Estimates, from a fitted model

Columns: ML-estimated band gap [eV]; ML-estimated Debye temperature θ_D [kelvins]
Rb1.8Cs0.2TeO4 is 3.55 220
IrI0.3Br2.7 is 1.72 135
Sr2GeTe2Se2 is 1.25 185
Si2SF6 is 6.97 246
Pb2VTi4O12 is 2.67 399
Sr2CN2 (space group Cmce, orthorhombic) is 2.75 300
Ge3Ir2Se3 is 0.74 315
Cu3As4O is 0.83 245